Estimated by a model fitted to DFT

| compound | system | theory | remark | transition level above valence band (+7/+5) [eV] |
|---|---|---|---|---|
| monoclinic HfO2 | P atom occupying a Hf site paired with S substituting for O | estimated HSE06 | shallow levels aren't counted | 0.58 |